Pm-3m TiIr3(110)/F-43m BP(110) was studied in ML-r2SCAN+rVV10 (remark: this method failed a lab check), where its work of separation W_sep equals 3.98 J/m².
C and Th on each other's sites in Th2C (space group I4/mcm) (charge: 0) was studied in ML-r2SCAN meta-GGA, where its E_f (close antisite pair) equals 6.98 eV.